Surrogate-model predictions for real and hypothetical materials (not first-principles results):

Task: estimate the ML-DFT (r2SCAN) result for tetragonal Pb2PdSn (space group #123).
Answer: λ at the reflectance dip 530 nm

Q: What does ML-DFT (r2SCAN) give for cubic MoPt5 (space group #216)?
A: The λ at the reflectance dip is 548 nm.

Task: estimate the ML-DFT (r2SCAN) result for monoclinic Be3Ge5Te3Mo18Se24 (space group #12).
Answer: λ at the reflectance dip 516 nm

Q: What does ML-DFT (r2SCAN) give for orthorhombic BaNb2As2 (space group #65)?
A: The λ at the reflectance dip is 557 nm.

Q: What does ML-r2SCAN+rVV10 give for rhombohedral Li7MgTe2 (space group #160)?
A: The λ at the reflectance dip is 513 nm.

Task: estimate the ML-DFT (r2SCAN) result for hexagonal Mo2Os7C (space group #187).
Answer: λ at the reflectance dip 602 nm

Task: estimate the ML-DFT (r2SCAN) result for tetragonal Sr2Pd4CuAg3 (space group #115).
Answer: λ at the reflectance dip 485 nm

Task: estimate the ML-DFT (r2SCAN) result for orthorhombic Ba3Mg2In9 (space group #71).
Answer: λ at the reflectance dip 644 nm